Ga₂MoO₄(SnO₃)₂ (space group Pnma, No. 62) by ML-DFT (r2SCAN) -> phonon band centre 386 1/cm